Estimates for ideal, clean interfaces

Formula & Method & Remark & Work of separation W_sep [J/m²] \\
\hline
DyNiSb(100) [F-43m]/NaI(110) [Fm-3m] & estimated r2SCAN+rVV10 & - & 0.7 \\
LaSn₃(100) [Pm-3m]/SnF₄(001) [I4/mmm] & estimated r2SCAN+rVV10 & this method failed a lab check: work of separation & 2.8 \\